Rough figures, taken from calculations and perturbed at random

| compound | case | method | E(+1/0) − E_VBM [eV] |
|---|---|---|---|
| monoclinic HfO2 | complex of Si on the Hf site and an O atom at an interstitial site | approximate HSE06 | 0.64 |